Estimates for ideal, clean interfaces

| compound | method | remark | work of separation [J/m²] |
|---|---|---|---|
| MnTiO₃(0001)/NdN(100) interface | ML-predicted r2SCAN+rVV10 | - | 1.75 |
| LaZn₅(0001)/YScO₃(110) interface | ML-predicted r2SCAN+rVV10 | this method failed a lab check: work of separation | 1.65 |
| NbSe₂(0001)/cubic NbN(100) interface | ML-predicted r2SCAN+rVV10 | - | 1.7 |
| NiSb₂(010)/AlInN₂(100) [wurtzite (11-20)] interface | ML-predicted r2SCAN+rVV10 | this method failed a lab check: work of separation | 1.14 |
| P-6m2 TaN(10-10) on P63/mmc InGaO3(11-20) | ML-predicted r2SCAN+rVV10 | this method failed a lab check: work of separation | 1.18 |
| P63/mcm Zr5Si3(10-10) on Fm-3m SrO(100) | ML-predicted r2SCAN+rVV10 | this method failed a lab check: work of separation | 1.29 |
| HoS(100)/ZnSiAs₂(100) interface | ML-predicted r2SCAN+rVV10 | this method failed a lab check: work of separation | 0.89 |
| AlB₂(10-12)/InSb(110) interface | ML-predicted r2SCAN+rVV10 | this method failed a lab check: work of separation | 0.95 |
| Be(0001) deposited on NiSi₂(111) (fluorite type) | ML-predicted r2SCAN+rVV10 | this method has passed no lab check, and failed one on pairs that react | 2.1 |
| YF₃(010)/SiC(100) [F-43m] interface | ML-predicted r2SCAN+rVV10 | - | 2.13 |
| Zr₅Te₄(110)/CaP(10-10) interface | ML-predicted r2SCAN+rVV10 | this method failed a lab check: work of separation | 1.58 |
| Nb(110) deposited on WSi-terminated W₅Si₃(110) (W5Si3 type) | ML-predicted r2SCAN+rVV10 | this method has passed no lab check, and failed one on pairs that react | 4.77 |
| Pt(001) deposited on Mg-terminated MgB₂(0001) (aluminium diboride type) | ML-predicted r2SCAN+rVV10 | this method has passed no lab check, and failed one on pairs that react | 4.84 |
| MgO₂H₂(0001)/KMgF₃(100) interface | ML-predicted r2SCAN+rVV10 | - | 0.37 |
| Ni₃C(10-14)/Mo₃Ge(100) interface | ML-predicted r2SCAN+rVV10 | - | 4.81 |
| Li₂ZrF₆(10-10)/KErTe₂(10-14) interface | ML-predicted r2SCAN+rVV10 | - | 0.51 |
| Li₃Sb(110)/Li₂AgSb(110) interface | ML-predicted r2SCAN+rVV10 | - | 1.34 |
| LiGa(100)/CuAu(001) interface | ML-predicted r2SCAN+rVV10 | - | 2.58 |
| NdGa₂(10-12)/Zr₂Ni(101) interface | ML-predicted r2SCAN+rVV10 | - | 2.89 |
| Al(100)/TaSi₂(0001) interface | ML-predicted r2SCAN+rVV10 | - | 2.96 |
| TiW(111) [bcc (111)]/LuRh₂(111) interface | ML-predicted r2SCAN+rVV10 | - | 5.35 |
| Pm-3m HoHg(100) on P-6m2 ZrTe(10-11) | ML-predicted r2SCAN+rVV10 | - | 2.43 |
| TiSi₂(010) [Fddd]/Rb₂P₃(111) interface | ML-predicted r2SCAN+rVV10 | this method failed a lab check: work of separation | 1.12 |
| I4/mcm Mo5Si3(100) on I4/mmm Ba2PbO4(001) | ML-predicted r2SCAN+rVV10 | this method failed a lab check: work of separation | 3.1 |